# Approximate values from a learned model for materials that may not exist (not calculations)

| Crystal | Symmetry | Functional | Average interband contribution to Im(ε) in the 800–2500 nm range |
|---|---|---|---|
| tetragonal Y8FeZn3 intermetallic | P4/mmm, #123 | ML-r2SCAN | 33 |
| cubic GaGeIr7Ru7 | Fm-3m, #225 | ML-r2SCAN | 79 |
| La4Au3Ga | Pmm2 | ML-r2SCAN | 41 |
| monoclinic niobium chromium carbide Nb2Cr3C2 | C2/m, #12 | ML-r2SCAN | 45 |
| tetragonal scandium barium zirconium nitride Sc2BaZrN | P4/mmm, #123 | ML-r2SCAN | 22 |
| hexagonal titanium chromium phosphide TiCr6P4 | P-6m2, #187 | ML-r2SCAN | 38 |
| cubic Sr4Sb3ZnO12 | Im-3m, #229 | ML-r2SCAN | 0 |
| tetragonal Fe8PtAg3 intermetallic | P4/mmm, #123 | ML-r2SCAN | 34 |
| hexagonal scandium sulfide Sc2S | P6_3/mmc, #194 | ML-r2SCAN | 17 |
| hexagonal tantalum iron germanide TaFe6Ge6 | P6/mmm, #191 | ML-r2SCAN | 40 |
| monoclinic CaLaCr4GaNi3Pd6 | Pm, #6 | ML-r2SCAN | 43 |
| Y3Cu4Ga4 | Immm | ML-r2SCAN | 34 |
| PdAu6Zn | I4/mmm | ML-r2SCAN | 20 |
| SrNi2Y | R3m | ML-r2SCAN | 27 |
| PdCu2AgAu | C2/m | ML-r2SCAN | 21 |
| tetragonal Sc6Zn2TcAu3 intermetallic | I-42m, #121 | ML-r2SCAN | 33 |